Estimated by a model fitted to DFT

estimated r²SCAN+rVV10 gives I41/amd YSi2(001) on P-6m2 WC(10-11) a work of separation W_sep of 3.65 J m⁻².
estimated r²SCAN+rVV10 predicts that Pa-3 PdAs2(110) on Pm-3m YB6(110) has a work of separation W_sep of 1.99 J m⁻².
estimated r²SCAN+rVV10 predicts that a Ta3Al2C(110)/MgCu2(110) junction has a work of separation W_sep of 3.45 J m⁻².
estimated r²SCAN+rVV10 predicts that a MnSb(10-11)/LaCuO2(01-12) junction (remark: this method failed a lab check: work of separation) has a work of separation W_sep of 1 J m⁻².